CdAgS3 (#4) (at 300 K) was studied in ML-r2SCAN+rVV10, where its Λ_median of heat-carrying phonons equals 26.5 nm.
W2Se3S4 (C2) (at 300 K) was studied in ML-r2SCAN+rVV10, where its Λ_median of heat-carrying phonons equals 95 nm.
Ac2Mn3SO10 (#5) (at 300 K) was studied in ML-r2SCAN+U, where its Λ_median of heat-carrying phonons equals 17.6 nm.
lithium indium molybdate (LiInMo2O8) (#13) (at 300 K) was studied in ML-r2SCAN meta-GGA, where its Λ_median of heat-carrying phonons equals 11.9 nm.
In4GeSb2Te (#121) (at 300 K) was studied in ML-r2SCAN+rVV10, where its Λ_median of heat-carrying phonons equals 143 nm.
HfMnO4 (P2/c) (at 300 K) was studied in ML-r2SCAN meta-GGA, where its Λ_median of heat-carrying phonons equals 9.5 nm.
Within ML-r2SCAN meta-GGA, Tl8Se9O3 (#1) (at 300 K) is found to have a Λ_median of heat-carrying phonons of 5.1 nm.
Within ML-r2SCAN+U, GdCr3(YO3)4 (#155) (at 300 K) is found to have a Λ_median of heat-carrying phonons of 29.0 nm.
Within ML-r2SCAN meta-GGA, CaPtTeO6 (P-31c) (at 300 K) is found to have a Λ_median of heat-carrying phonons of 50 nm.
KLi2N (#59) (at 300 K) was studied in ML-r2SCAN meta-GGA, where its Λ_median of heat-carrying phonons equals 8.4 nm.
Ba5FeSb3 (#38) (at 300 K) was studied in ML-r2SCAN meta-GGA, where its Λ_median of heat-carrying phonons equals 14.3 nm.
Within ML-r2SCAN+U, SrVO(AsO4) (C2/c) (at 300 K) is found to have a Λ_median of heat-carrying phonons of 13.2 nm.